Properties predicted by machine learning for known or invented materials (not first-principles results):

At the ML-DFT-r2SCAN level, Li$_{8}$Ge$_{7}$InO$_{16}$(100) (space group P$\bar{1}$, No. 2) shows an IP of 5.40 eV.